formula & symmetry & theory & CBM effective mass [m_e] \\
\hline
PbAlIO6 & P312 & ML-r2SCAN meta-GGA & 0.6 \\